# Values estimated by a neural network

Calculations on orthorhombic Ca<sub>2</sub>ZnP<sub>2</sub> (Ibam) (at 300 K) with ML-r2SCAN+rVV10 yield a median phonon scattering time for heat-carrying modes of 8.3 ps.